| Compound | Space group | Case | Theory | Remark | Result |
|---|---|---|---|---|---|
| Na2BiInSe4 | P2/c | (010) surface | ML-r²SCAN+rVV10 | - | ionization energy 5.25 eV |
| CuORb | Cmcm | - | ML-r²SCAN and r²SCAN+rVV10 | - | static dielectric constant 6.9 |
| TbNiO3 | Pnma | neutral Ni vacancy, Ni-rich | ML-r²SCAN+U | - | formation energy 4.48 eV |
| As₁₂Mg₂₀Sb₈Ti₅ | P1̄ | Mg and Ti on each other's sites, charge: 0 | ML-DFT (r2SCAN) | - | energy to exchange two nearby atoms 0.67 eV |
| CLu₈O₂₈Si₇ | Cm | - | ML-r²SCAN0 | - | formation energy -3.39 eV/atom |
| melt-quenched amorphous GaGeAsSeS (atomic ratio Ga:Ge:As:Se:S = 18:16:12:36:18) | - | - | an ML model of a learned potential | - | density 4.22 g/cm³ |
| orthorhombic Ag₃Sn (100) on a tetragonal ZrO₂ (101) substrate | - | - | ML-r²SCAN+rVV10 with HSE06 band edges | this method failed a lab check | electron barrier 1.70 eV |
| melt-quenched amorphous GeTeSe (atomic ratio Ge:Te:Se = 11:34:55) | - | - | ML-r²SCAN+rVV10 | a learned potential made the glass | density 4.82 g/cm³ |